# Values estimated by a neural network for materials that may not exist

1. Al0.9375Ga0.0625As/In0.625Ga0.375P on GaAs(001): ML-HSE06+SOC (remark: this method failed a lab check) barrier height for holes going from Al₀.₉₃₇₅Ga₀.₀₆₂₅As to In₀.₆₂₅Ga₀.₃₇₅P -0.09 eV
2. ZnS₁₋ₓTeₓ (x = 0.4375)/ZnSe, strained to GaAs (110): ML-HSE06+SOC (remark: this method failed a lab check) barrier height for holes going from ZnS₀.₅₆₂₅Te₀.₄₃₇₅ to ZnSe 0.43 eV
3. ZnₓCd₁₋ₓSe (x = 0.6875)/GaAs₁₋ₓPₓ (x = 0.1875), strained to Ge (110): ML-HSE06+SOC (remark: this method failed a lab check) barrier height for holes going from Zn₀.₆₈₇₅Cd₀.₃₁₂₅Se to GaAs₀.₈₁₂₅P₀.₁₈₇₅ -0.72 eV
4. CdSe/GaAs, strained to GaSb (001): ML-HSE06+SOC (remark: this method failed a lab check) barrier height for holes going from CdSe to GaAs -1.06 eV
5. AlAs₁₋ₓSbₓ (x = 0.75)/InₓAl₁₋ₓAs (x = 0.0625), strained to AlAs₀.₃₇₅Sb₀.₆₂₅ (001): ML-HSE06+SOC (remark: this method failed a lab check) barrier height for holes going from AlAs₀.₂₅Sb₀.₇₅ to In₀.₀₆₂₅Al₀.₉₃₇₅As 0.45 eV
6. AlₓGa₁₋ₓSb (x = 0.5625)/InₓAl₁₋ₓSb (x = 0.1875), strained to In₀.₉₃₇₅Ga₀.₀₆₂₅Sb (001): ML-HSE06+SOC (remark: this method failed a lab check) barrier height for holes going from Al₀.₅₆₂₅Ga₀.₄₃₇₅Sb to In₀.₁₈₇₅Al₀.₈₁₂₅Sb 0.18 eV
7. In₀.₆₂₅Al₀.₃₇₅As₀.₅₆₂₅Sb₀.₄₃₇₅/InₓAl₁₋ₓAs (x = 0.1875), strained to GaAs (001): ML-HSE06+SOC (remark: this method failed a lab check) barrier height for holes going from In₀.₆₂₅Al₀.₃₇₅As₀.₅₆₂₅Sb₀.₄₃₇₅ to In₀.₁₈₇₅Al₀.₈₁₂₅As 1.04 eV
8. InAs/In₀.₃₇₅Al₀.₃₁₂₅Ga₀.₃₁₂₅As, strained to In₀.₇₅Ga₀.₂₅P (001): ML-HSE06+SOC (remark: this method failed a lab check) barrier height for holes going from InAs to In₀.₃₇₅Al₀.₃₁₂₅Ga₀.₃₁₂₅As 0.37 eV